Machine-learning estimates, not calculations

Co(100) [Fm-3m] deposited on K2PtS2(001) [Immm] by ML-predicted r2SCAN+rVV10 (remark: this method failed a lab check: work of separation) → work of separation 0.38 J/m²
AgScO2(01-12) [R-3m] deposited on GeSe(100) [Pnma] by ML-predicted r2SCAN+rVV10 → work of separation 0.55 J/m²
LaB6(111) (calcium hexaboride structure) covered by Be(0001) by ML-predicted r2SCAN+rVV10 (remark: this method has passed no lab check, and failed one on pairs that react) → work of separation 2.16 J/m²
Pb(111) on Mo2B(101) (CuAl2 structure) by ML-predicted r2SCAN+rVV10 (remark: this method has passed no lab check, and failed one on pairs that react) → work of separation 2.31 J/m²
BaZnO2(01-12) [P3_121] deposited on ZnIn2Te4(100) [I-4] by ML-predicted r2SCAN+rVV10 → work of separation 0.51 J/m²
SrSnO3(001) (orthorhombic perovskite structure) covered by Pb(111) by ML-predicted r2SCAN+rVV10 (remark: this method failed a lab check: a work of adhesion's change between two substrates) → work of separation 0.91 J/m²
MgF2(100) [P4_2/mnm] deposited on NaI(100) [Fm-3m] by ML-predicted r2SCAN+rVV10 → work of separation 0.46 J/m²
NbIr(101) [P4/mmm] deposited on ScPd3(100) [Pm-3m] by ML-predicted r2SCAN+rVV10 → work of separation 3.79 J/m²